CoLa₂O₆Pt in R3̄ by ML-r2SCAN+U and HSE06 -> electronic permittivity 5.49
LuO₄Y in Cm by ML-HSE -> electronic permittivity 3.67
PoO(SO3) in Pmc21 by ML-r²SCAN -> electronic permittivity by r2SCAN 4.42
RbLuMgSe3 in P21/c by ML-r²SCAN -> electronic permittivity by r2SCAN 4.63
CO₄Si in I4̄m2 by ML-r²SCAN -> electronic permittivity by r2SCAN 2.27
AgAlP₂Se₁₀Zr₂ in C2 by ML-r²SCAN -> electronic permittivity by r2SCAN 7.60
CoO₂S₂Sr₂Zn in P3m1 by ML-HSE -> electronic permittivity 4.29
CsSrGaF6 in P312 by ML-HSE -> electronic permittivity 1.90
calcium ferrite-type CrNaO₄Ti by ML-HSE -> electronic permittivity 4.68
CoNi₃O₁₆PS₃ in Cc by ML-HSE -> electronic permittivity 3.01
Sc2MoO6 in P321 by ML-r2SCAN+U+rVV10 and HSE06 -> electronic permittivity 4.94
Ag₉Cs₃S₁₄Te₄ in R3 by ML-r²SCAN -> electronic permittivity by r2SCAN 6.31
Ba₂MnO₆V in I4/mmm by ML-HSE -> electronic permittivity 5.66
As₅Ga₅Se₄Si₂ in C2 by ML-r²SCAN -> electronic permittivity by r2SCAN 9.3
ordered Cs₂Mg₀.₇₅Zn₀.₂₅Po₂ in Pc by ML-r²SCAN -> electronic permittivity 4.60
Ba₃CdTe₄ in R3̄m by ML-r²SCAN -> electronic permittivity by r2SCAN 6.32
F₈Fe₂Sr in C2 by ML-HSE -> electronic permittivity 2.31
ordered Mg₀.₅Cd₀.₅S in P3m1 by ML-HSE -> electronic permittivity 4.43
Co₂O₃Pr₂S₂ in I4/mmm by ML-HSE -> electronic permittivity 5.58
Rb3Ba4Fe4AgO12 in Pna21 by ML-HSE -> electronic permittivity 3.69
As₃Mg₂N₃P₄Si₂ in Pmn2₁ by ML-r²SCAN -> electronic permittivity 7.61
AgAuBaS₂ in Cmme by ML-r²SCAN -> electronic permittivity by r2SCAN 7.16
TlNiO3 in R-3 by ML-r²SCAN -> electronic permittivity by r2SCAN 12.3
FPSr₂ in Fd3̄m by ML-HSE -> electronic permittivity 4.90